Estimates for ideal, clean interfaces

cubic rhodium silicide (110)/tetragonal iron palladium (101)
functional: ML-estimated r²SCAN+rVV10
work of separation (WoS): 3.16 J/m^2

cubic ruthenium aluminide (100)/cubic LaRu₂(110)
functional: ML-estimated r²SCAN+rVV10
work of separation (WoS): 4.95 J/m^2